- intermetallic HfZrCr4 (F-43m, No. 216): ML-r²SCAN SOC-corrected cohesive energy 4.2 eV per atom
- intermetallic Ti3V3Au2 (Pmm2, No. 25): ML-r²SCAN SOC-corrected cohesive energy 4.7 eV per atom
- intermetallic Ba2RhCu3Ga4 (P-4m2, No. 115): ML-r²SCAN SOC-corrected cohesive energy 3.5 eV per atom
- La2Cu3Sn (Fmmm): ML-r²SCAN SOC-corrected cohesive energy 4.1 eV per atom
- intermetallic Fe2In6Ir (C2/m, No. 12): ML-r²SCAN SOC-corrected cohesive energy 3.2 eV per atom
- Mg3In3CuIr2Pt2 (R3, No. 146): ML-r²SCAN SOC-corrected cohesive energy 3.9 eV per atom
- scandium iridium magnesium germanide Sc2IrMg3Ge4 (P-4m2, No. 115): ML-r²SCAN SOC-corrected cohesive energy 3.9 eV per atom
- barium bismuth selenide Ba4BiSe3 (Pm-3m, No. 221): ML-r2SCAN+rVV10 SOC-corrected cohesive energy 4.3 eV per atom
- iridium indium antimonide IrIn8Sb2 (R-3, No. 148): ML-r²SCAN SOC-corrected cohesive energy 2.8 eV per atom
- Li6ThMg4MnO12 (C2/m): ML-r²SCAN SOC-corrected cohesive energy 5.0 eV per atom
- intermetallic Ba12Cu4Ir3Au2 (P4/mmm, No. 123): ML-r²SCAN SOC-corrected cohesive energy 3.4 eV per atom
- intermetallic TiCoRhIr (Pmmm, No. 47): ML-r²SCAN SOC-corrected cohesive energy 5.8 eV per atom
- Cs2Hg3Sn2S8 (C2): ML-r2SCAN+rVV10 SOC-corrected cohesive energy 3.0 eV per atom
- Hf5TiCr4 (R3m): ML-r²SCAN SOC-corrected cohesive energy 4.8 eV per atom
- indium tantalum selenide In2Ta3Se6 (P-6m2, No. 187): ML-r2SCAN+rVV10 SOC-corrected cohesive energy 4.8 eV per atom
- PaBe13In3AgPt2 (P63/mmc): ML-r²SCAN SOC-corrected cohesive energy 4.0 eV per atom
- La2SbTe (R-3m, No. 166): ML-r2SCAN+rVV10 SOC-corrected cohesive energy 5.0 eV per atom
- cobalt hafnium strontium oxide CoHfSrO3 (Pmma, No. 51): ML-r2SCAN+rVV10 SOC-corrected cohesive energy 6.3 eV per atom
- Ca14ScAl9Si21Ir30 (I-4m2): ML-r²SCAN SOC-corrected cohesive energy 5.7 eV per atom
- silver ruthenium silicide Ag14RuSi (Amm2, No. 38): ML-r²SCAN SOC-corrected cohesive energy 3.1 eV per atom
- Ti2Nb4C3As3 (P-3m1, No. 164): ML-r²SCAN SOC-corrected cohesive energy 6.5 eV per atom
- Nb4N3 (R-3m): ML-r²SCAN SOC-corrected cohesive energy 6.9 eV per atom
- intermetallic V3Co2Ir6Ru4 (Cm, No. 8): ML-r²SCAN SOC-corrected cohesive energy 6.0 eV per atom
- Ti2VMo (Ama2): ML-r²SCAN SOC-corrected cohesive energy 4.9 eV per atom